Output of a DFT surrogate for known or invented materials

Calculations on C₇H₁₂BrTaO₆ (P-1, no. 2) with ML-r²SCAN+rVV10 shifted to the HSE06 gap yield an estimated optical absorption onset relative to Eg of 0.05 eV.

With ML-r²SCAN+U shifted to the HSE06 gap, we obtain for Cu2FeTeO6 (Cc) an estimated optical absorption onset relative to Eg of 0.05 eV.

With ML-r²SCAN shifted to the HSE06 gap, we obtain for Ba8TaNbIr4S18 (Cc) an estimated optical absorption onset relative to Eg of 0.08 eV.

With ML-r²SCAN+rVV10 shifted to the HSE06 gap, we obtain for Cs2 Ge2 Na1 S6 Tl1 (P2, no. 3) an estimated optical absorption onset relative to Eg of 0.19 eV.